Crystal	Space group	Theory	Reflectivity for light of wavelength 450 nm [%]
CaScPd2As2	P63/mmc	ML-r²SCAN	41.1
Au$_4$SnSc$_6$Mg	Pmc2$_1$	ML-r²SCAN	43.1